amorphous Si0.33Al0.31Ba0.22Sr0.14O0.594N0.594 by ML-r2SCAN with HSE06's shift (remark: a learned potential made the glass; this method failed a lab check) -> real part of the refractive index at 633 nm 1.901
monoclinic MnO8S2Sr (space group C2/m) by ML-r2SCAN+U -> density-of-states mass of conduction electrons 0.63 m₀